Machine-learning estimates, not calculations

{"compound": "zinc-blende BAs", "system": "interstitially diffusing H carrying total charge +1", "method": "surrogate r2SCAN", "long-range migration barrier [eV]": 0.59}
{"compound": "SiC", "space_group": "F-43m", "system": "diffusing In interstitials [0], 3C", "method": "estimated r2SCAN", "migration barrier [eV]": 1.75}